These calculated values have been blurred a little, so none is exact

1. HfO2 [Pca21], vacant O site beside a vacant Hf site: approximate HSE06 thermodynamic -2/-3 level above the valence band 5.23 eV
2. α-quartz SiO2 [P3221], first-neighbour pair formed by the S-on-O substitution and substitutional Al on the Si site: approximate HSE06 energy of the 0/-1 transition above the valence band top 3.25 eV